Surrogate-model predictions

compound, space group, system, functional, remark, result
bulk 2H-MoS2, -, Ta-on-Mo substitution immediately neighbouring Al at a site normally held by Mo, estimated HSE06, shallow levels aren't counted, transition level for -2/-3 relative to the VBM 0.94 eV
β-Si3N4, -, substitutional lithium on the silicon sublattice paired with interstitial oxygen, ML-HSE06, -, complex binding energy with E_F at the valence band's top 1.98 eV
polar orthorhombic HfO2, -, V_Hf-O_i complex, ML-estimated HSE06, shallow levels aren't counted, 0/-2 level relative to the VBM 1.88 eV
wurtzite GaN, -, first-neighbour pair formed by Se substituting for N and one Zr atom in place of a host Ga atom, ML-HSE06, -, binding energy for all-neutral constituents -0.68 eV
4H-SiC, P63mc, substitutional Sc on the Si sublattice beside Ga at a C site, ML-estimated HSE06, shallow levels aren't counted, transition level above valence band (+2/+1) 0.28 eV
"Hf0.5Zr0.5O2 in hafnia's polar orthorhombic form, with Hf and Zr in alternate (001) planes", -, nearest-neighbor pair of substitutional magnesium on the hafnium sublattice and beryllium in place of one hafnium atom, surrogate HSE06, shallow levels aren't counted, location of ε(+1/0) above the valence band edge 0.69 eV
m-ZrO2, -, As on Zr's site next to N on O's site, ML-estimated HSE06, -, charge-conserving binding energy for As_Zr(+1) + N_O(+4) → As_Zr–N_O(+5) 0.42 eV
germanium, -, Au_Ge-Si_Ge complex, surrogate HSE06, -, binding energy (positive if they attract) (between neutral defects) -0.03 eV
Si, Fd-3m, "interstitial Ba atoms [+2], diamond-cubic", estimated r2SCAN, -, kinetic barrier to long-range diffusion 1.6 eV
wurtzite AlN, P63mc, Mn_Al substitutional defect as a nearest neighbour of a single Sn atom replacing Al, estimated HSE06, -, binding energy for Mn_Al(-1) + Sn_Al(-1) → Mn_Al–Sn_Al(-2) -0.21 eV
ZnTe, F-43m, "migration of interstitial Pt, zinc-blende, charge +2", ML-r2SCAN, -, migration energy 0.78 eV
α-Al2O3, -, complex of iron at an aluminum site and gallium in place of one aluminum atom, ML-predicted HSE06, -, binding energy (positive if they attract) (Fe_Al(-2) + Ga_Al(-2) → Fe_Al–Ga_Al(-4)) -0.99 eV